Estimated by a model fitted to DFT

P-3m1 Sb2Te(0001) on I4/mcm CuAl2(101) | ML-predicted r2SCAN+rVV10 | work of separation W_sep: 0.89 J/m²
Immm Ti3B4(001)/F-43m CdTe(110) stack | ML-predicted r2SCAN+rVV10 (remark: this method failed a lab check: work of separation) | work of separation W_sep: 1.53 J/m²